Learned estimates of DFT results.

| formula | space group | case | functional | remark | result |
|---|---|---|---|---|---|
| cesium strontium technetium hydride (CsSr₂TcH₆) | Fm3̄m, No. 225 | - | ML-r²SCAN | - | effective mass of electrons 0.98 m0 |
| bilayer NbMnTe3 | - | - | ML-r²SCAN+rVV10 | this method failed a lab check | separation energy per unit area 0.341 J m-2 |
| low-BaSi₂O₅(100) with a triclinic HfZrO₄(001) [baddeleyite (001)] overlayer | - | - | ML-r²SCAN+rVV10 | this method failed a lab check | work of separation per unit area 0.57 J m-2 |
| zirconium titanium antimonide (Zr₆TiSb₂) | P2/m, No. 10 | - | ML-r²SCAN | - | shear modulus 47.2 GPa |
| face-centered cubic Rh(111) with a cubic ScSb(100) overlayer | - | - | ML-r²SCAN+rVV10 | this method failed a lab check | work of separation per unit area 2.99 J m-2 |
| AuAsO₄ | C2/c, No. 15 | F_O center | ML-r²SCAN with HSE06 band edges | further charges may be stable | acceptor ionization energy (0/−1) 2.90 eV |
| HfSiPO₂N₃ | P2₁/c, No. 14 | (010)-oriented surface | ML-r²SCAN | - | IP 6.15 eV |
| amorphous Se-As-S-Sb (23 at.% As, 17 at.% S and 13 at.% Sb, balance Se) | - | - | ML-r²SCAN+rVV10 | a learned potential made the glass | energy of formation ΔEf -0.07 eV/atom |
| C₁₂H₆N₂S₄ | P2₁/c, No. 14 | - | ML-r²SCAN+rVV10 | - | bulk modulus K 12.7 GPa |
| TiH₃PH₃AsF₂·H₂F | P2₁, No. 4 | - | ML-HSE06 | - | estimated band gap 2.95 eV |
| amorphous hafnium lanthanum strontium oxide (La/(Hf+La+Sr) = 0.18, Sr/(Hf+La+Sr) = 0.07) | - | - | ML-r²SCAN with HSE06's shift | a learned potential made the glass; this method failed a lab check | estimated optical band gap (Tauc) 5.52 eV |
| tin titanium oxide (SnTi₂O₆) | C2/c, No. 15 | (110)-oriented surface, from the bulk band edges | ML-r²SCAN | - | IP 7.79 eV |
| magnesium cadmium telluride (Mg₄CdTe₅) | I4̄, No. 82 | P_Te center | an ML model of the study of a defect (r²SCAN+rVV10, against HSE06's band edges, with one trapped carrier's self-interaction removed) | further charges may be stable | ΔHf of the defect at EF = E_VBM + Eg/2 in its most favorable growth limit 0.71 eV |
| amorphous silicon yttrium scandium oxide (Y/(Si+Y+Sc) = 0.23, Sc/(Si+Y+Sc) = 0.12) | - | - | ML-HSE06 | a learned potential made the glass | estimated band gap (tail states included) 5.81 eV |
| Nb₃Ni/amorphous HfO₂ interface, interfacial oxygen 2 nm⁻² | - | - | ML-r²SCAN | a learned potential made the glass; this method failed a lab check | effective gate work function φm,eff 3.91 eV |
| technetium aluminum germanide (TcAlGe) | I4/mmm, No. 139 | - | ML-PBEsol | - | estimated band gap 0.00 eV |